Machine-learning estimates, not calculations

Q: What does ML-predicted HSE06 give for a complex of substitutional Be on the Hf sublattice and a Fe atom occupying a Hf site in baddeleyite-type HfO2 (remark: shallow levels aren't counted)?
A: The ε(+2/+1) referenced to the valence band edge is 0.37 eV.